1. NiAl(110) on ZnGa2O4(001) (spinel structure): ML-r2SCAN+rVV10 (remark: this method failed a lab check) work of separation 1.34 J/m²
2. Y$_{3}$Pd$_{15}$Bi$_{2}$ (space group P4/mmm, no. 123): ML-r²SCAN mean linear thermal expansion at 300 K 13.1 ppm/K
3. amorphous Sb54Y34Ta12 oxynitride with 12% N: ML-HSE06 (remark: a learned potential made the glass) predicted gap with tail states 3.46 eV
4. Ir (iridium) (space group P6$_{3}$/mmc, no. 194), dilute solid solution of phosphorus: ML-r²SCAN heat of solution from its element 1.02 eV
5. Sc$_{2}$NiPt$_{2}$Cu (space group Ibam, no. 72), (101) slab: ML-RPBE adsorption energy of CO by RPBE -1.61 eV
6. Ba3Y5Sc10In6Ni12 (space group P21/m), (120) surface: ML-r²SCAN work function 3.10 eV
7. PdPtSn (space group Pnma, no. 62), (210) slab: ML-r²SCAN surface energy 1.10 J/m2
8. Cd$_{3}$SeS$_{2}$ (space group Cmc2$_{1}$, no. 36), (100) slab: ML-r2SCAN+rVV10 ionization potential 6.29 eV
9. Sc$_{15}$MgC$_{8}$ (space group P3m1, no. 156): ML-r²SCAN predicted band gap 0.00 eV
10. Ti$_{2}$CaCs$_{2}$Al$_{2}$O$_{5}$ (space group I2$_{1}$2$_{1}$2$_{1}$, no. 24): ML-G0W0 with spin-orbit coupling predicted band gap 1.41 eV
11. interface of Si with GaAs on a (001) InAs substrate: ML-HSE06 + spin-orbit coupling (remark: this method failed a lab check) electron barrier from the first layer into the second 0.35 eV
12. non-crystalline La$_{2}$O$_{3}$–TiO$_{2}$–Nb$_{2}$O$_{5}$ (34.3 mol% La$_{2}$O$_{3}$, 57.1 mol% TiO$_{2}$, 8.6 mol% Nb$_{2}$O$_{5}$): ML-r2SCAN with HSE06's shift (remark: a learned potential made the glass; this method failed a lab check) predicted Tauc gap 4.52 eV